Estimated by a model fitted to DFT

surrogate r2SCAN+rVV10 gives trigonal ditantalum nitride (11-2-1)/hexagonal manganese bismuth (10-10) a work of separation of 2.02 J/m².

surrogate r2SCAN+rVV10 predicts that hexagonal thallium(10-10)/hexagonal sodium antimonide (0001) (remark: this method failed a lab check: work of separation) has a work of separation of 0.52 J/m².

surrogate r2SCAN+rVV10 predicts that cubic cesium(110)/trigonal Rb2PtC2(11-20) (remark: this method failed a lab check: work of separation) has a work of separation of 0.35 J/m².

surrogate r2SCAN+rVV10 gives I4/mcm CuAl2(101) on P-3m1 La2O2S(01-11) (remark: this method failed a lab check: work of separation) a work of separation of 1.1 J/m².